# Neural-network predictions for possibly hypothetical materials (not simulated directly)

At the ML-r²SCAN level, Sc6Ga2N5 (space group P6_3/mmc, no. 194) shows a predicted E_gap of 0.0 eV.